Lu₂BaS₄ [Pnma, no. 62] | ML-r2SCAN meta-GGA | estimated V(dE_g/dV) 2.8 eV
Sr₂Ag₄InBi₃ [P4̄m2, no. 115] | ML-r2SCAN meta-GGA | Im ε_inter at ħω = 1.5 eV 13
Nb3SeBr7 [P3m1] | ML-r²SCAN+rVV10 | electron effective mass along c 1.7 m_0
TeBrCl [P2₁/c, no. 14] | ML-HSE06 hybrid DFT | optical birefringence 0.67
FeSi₄As₄ [P1, no. 1], iron monovacancy, at the allowed chemical potentials that minimize its formation energy | ML-r²SCAN with HSE06 band edges (remark: further charges may be stable) | E_form at the VBM (q = +1) 1.8 eV
Gd₃AsS₂ [Immm, no. 71] | ML-GGA-PBEsol | atomic volume 22 Å³/atom
Cu₂MoO₄F₂ [Pbcn, no. 60] | ML-r2SCAN meta-GGA | mean phonon frequency 342 cm⁻¹
RhZrSn [P4/nmm, no. 129] | ML-r2SCAN meta-GGA | Debye temperature TD 275 K
ScNb₂ZrCo₄ [P2/m, no. 10] | ML-r2SCAN meta-GGA | formation energy per atom including spin-orbit coupling -0.2 eV/atom
amorphous Y55B23Zr22 oxide | ML-r²SCAN+rVV10 (remark: a learned potential made the glass) | average distance between bonded atoms 2.16 Å
Mg₃ZnSi₂O₈ [P2₁, no. 4] | ML-r2SCAN meta-GGA | electron polaron stabilization energy 155 meV
Zn₂FeAsO₆ [R3, no. 146] | ML-r²SCAN+U shifted to the HSE06 gap | ordinary refractive index at 589 nm 2.2